ML-r2SCAN predicts that a-La–Al–Bi–O (31.2 at.% La, 7.2 at.% Al, 1.6 at.% Bi and 60 at.% O) (remark: a learned potential made the glass) has a static dielectric constant ε_0 of 24.1.
ML-r2SCAN predicts that silver aluminate (P2/m) has an E_f of -2.12 eV/atom.
an ML model of a learned potential predicts that a-GaAsSbTeSe (atomic ratio Ga:As:Sb:Te:Se = 11:7:18:58:6) has a density of 5.63 g/cc.
ML-r2SCAN predicts that Zr4SnC2Te (P-6m2) has a K_0 of 138 GPa.